tetragonal La-Pt-Zn compound LaPt3Zn2 (P4/mmm, No. 123) was studied in ML-r2SCAN meta-GGA, where its shear modulus G equals 50 GPa.
Within ML-r2SCAN meta-GGA, an amorphous SiO2/HfO2 stack with an oxide layer whose cations are 75% tantalum and 25% zirconium (remark: a learned potential made the glass; this method failed a lab check; the HfO2 is largely crystalline) is found to have a shift in threshold voltage of -0.155 V.
A neutral O vacancy in YInO3 (Cmc21) (O-rich) was studied in ML-HSE06+D3, where its E_f equals 4.10 eV.
Within ML-r²SCAN+rVV10 with HSE06 band edges, a Sr3SnO(110)/Na2S(111) Schottky contact (remark: this method failed a lab check) is found to have an n-type Schottky barrier height of 0.23 eV.
Within ML-r2SCAN meta-GGA, CaRu3 (Cmcm) is found to have a predicted bandgap energy of 0.00 eV.
Within ML-r²SCAN with HSE06's shift, melt-quenched amorphous Ge38Al39Se23 (remark: a learned potential made the glass; this method failed a lab check) is found to have a predicted Tauc-plot optical bandgap of 1.31 eV.
monoclinic hafnium titanate (HfTiO4) (C2/c, No. 15) was studied in ML-r2SCAN meta-GGA, where its effective mass of a hole (m*h) equals 2.06 m₀.
Within ML-r²SCAN+rVV10, triclinic C11H18N2Sn (P-1, No. 2) is found to have a CBM effective mass of 4.0 m₀.
Ba migration by the interstitial mechanism in Ba2SnHg3F12 (P1) (charge: 2, path: the easiest) was studied in ML-r²SCAN on a learned potential's paths, where its activation energy for migration equals 0.81 eV.
The (221) surface of ScAuSn (F-43m) (from the bulk band edges) was studied in ML-r2SCAN meta-GGA, where its ionization potential equals 3.97 eV.
Within ML-r2SCAN meta-GGA, tetragonal ThSiAs (I4/mmm, No. 139) is found to have a shear modulus G of 57 GPa.
the tetragonal Zr-Ac compound Zr3Ac(105) surface (I4/mmm, No. 139) was studied in ML-r2SCAN meta-GGA, where its surface formation energy equals 1.13 J/m².
Within ML-r²SCAN+rVV10, hexagonal K4Mo14N21 (potassium molybdenum nitride) (P-6, No. 174) is found to have a shear modulus G of 75 GPa.
Within ML-r2SCAN meta-GGA, crystalline Ru3Pt on amorphous HfO2 with 2 O/nm² between them (remark: a learned potential made the glass) is found to have an unrelaxed interfacial separation energy per unit area of 1.68 J/m².
a Pb(111)/orthorhombic perovskite-type NaTaO3(010) stack was studied in ML-r²SCAN+rVV10 (remark: this method failed a lab check), where its reversible work per unit area to separate the interface into two free surfaces equals 0.37 J/m².
monoclinic CsAs5Se8 (C2/m, No. 12) was studied in ML-r2SCAN meta-GGA, where its effective mass of a hole (m*h) equals 0.69 m₀.
Within ML-r2SCAN meta-GGA, a neutral vacant Sr site in orthorhombic Sr-Au-Tl compound SrAuTl2 (Cmcm, No. 63) (Sr-rich) is found to have an E_f of 2.26 eV.
monoclinic cesium dimolybdate (Cs2Mo2O7) (C2/c, No. 15) was studied in ML-r2SCAN meta-GGA, where its CBM effective mass equals 13.5 m₀.
Within ML-r²SCAN+rVV10, trigonal YPdSb (yttrium palladium antimonide) (P3m1, No. 156) is found to have a predicted bandgap energy of 0.00 eV.
Within ML-HSE06 hybrid DFT, a substitutional F impurity at the O site in rhombohedral Li2HfTeO6 (R3, No. 146) (remark: further charges may be stable) is found to have a donor level (+/0) above Ev of 3.88 eV.
melt-quenched amorphous Ga0.87Al0.13O1.128N0.248 was studied in ML-r2SCAN meta-GGA (remark: a learned potential made the glass), where its predicted band gap including tail states equals 2.63 eV.
ML phosphorene in contact with As(01-12) was studied in ML-r²SCAN+rVV10 with HSE06 band edges (remark: this method failed a lab check), where its n-type Schottky barrier height equals 0.61 eV.
Ba6Ca7H26 (P21/c) (at 300 K) was studied in ML-r2SCAN meta-GGA, where its lattice thermal conductivity without isotope scattering equals 2.57 W/(m K).
Within an ML model of a dielectric-dependent hybrid + spin-orbit coupling, a β-Al0.5In0.25Ga1.25O3/β-Al1.5In0.25Ga0.25O3 heterostructure on β-Ga2O3(010) (remark: this method failed a lab check) is found to have a conduction band offset (β-Al1.5In0.25Ga0.25O3 relative to β-Al0.5In0.25Ga1.25O3) of 0.74 eV.
Si(001) contacted by IrSn was studied in ML-r2SCAN meta-GGA, where its interfacial energy equals -0.04 J/m².
A dilute Si dopant in face-centered cubic platinum was studied in ML-r2SCAN meta-GGA, where its impurity solution energy relative to its pure element equals -1.40 eV.
Within ML-HSE06 on a learned potential's paths, interstitial Mg diffusion in monoclinic Zn2MgWO6 (zinc magnesium tungsten oxide) (P2_1/c, No. 14) (ion charge: 2, path: the easiest) is found to have an activation energy for migration of 0.98 eV.
Within ML-r²SCAN+rVV10, melt-quenched amorphous Ga49Te51 (remark: a learned potential made the glass) is found to have a density (d) of 5.27 g/cm³.
rhombohedral Ca-Pd-Ag compound Ca3Pd8Ag (R3m, No. 160) was studied in ML-HSE06 hybrid DFT, where its predicted bandgap energy equals 0.00 eV.
Within ML-r2SCAN meta-GGA, Ag2TeP2Se6 (C2/c) is found to have a CBM effective mass of 0.72 m₀.
Within ML-r²SCAN+rVV10, tetragonal K-Zn compound KZn4 (I4/mmm, No. 139) is found to have a bulk elastic modulus of 34.5 GPa.
amorphous SiO2/HfO2 with an oxide layer of 75% Ti and 25% Th was studied in ML-r2SCAN meta-GGA (remark: a learned potential made the glass; this method failed a lab check; the HfO2 is largely crystalline), where its shift in threshold voltage equals -0.137 V.